Values estimated by a neural network for known or invented materials (not simulated directly):

When Sr2AlZn6 (space group P-3m1) is calculated with ML-r2SCAN, the estimated band-gap energy is 0.0 eV. We ran ML-r2SCAN on AuAgS2 (space group No. 12) and found that its ħω_p is 0.8 eV. We ran ML-r2SCAN on Pd3Sn25La15Sr2 (space group No. 189) and found that its ħω_p is 2.0 eV. We ran ML-r2SCAN+rVV10 with HSE06 band edges on Pm-3m ScAl3(100) on Pna21 CaP2(100) (remark: this method failed a lab check) and found that its ΦBn is 0.6 eV.